formula & space group & theory & remark & result \\
\hline
amorphous Sn7Zn71Se22 & - & ML-r2SCAN with HSE06's shift & a learned potential made the glass; this method failed a lab check & predicted Tauc gap 1.2 eV \\
glassy Ge-Se-Si-S (31 at.% Se, 14 at.% Si and 12 at.% S, balance Ge) & - & an ML model of a learned potential & - & density 3.9 g/cm³ \\
glassy In3Te7 & - & ML-r2SCAN with HSE06's shift & a learned potential made the glass; this method failed a lab check & predicted Tauc gap 0.8 eV \\
amorphous N50Fe21Zr14Nb15 & - & ML-r²SCAN & a learned potential made the glass & formation energy -0.9 eV/atom \\
Cmcm ZrGe2 (021)/I41/amd HfSiO4 (101), coincidence cell 3 & - & ML-r2SCAN+rVV10 & this method failed a lab check & work of separation 1.0 J/m² \\
In dissolved in Al at 850 K & - & ML-r²SCAN & - & free energy of segregation to grain boundaries -0.5 eV \\
amorphous Ba0.5Zr0.5O1.29N0.14 on monolayer WSe2 & - & ML-r2SCAN with hybrid band edges & a learned potential made the glass; this method failed a lab check & electron barrier 2.7 eV \\
Ba2SeS & Pmmn & ML-r2SCAN+rVV10 & - & electron effective mass 0.5 electron masses \\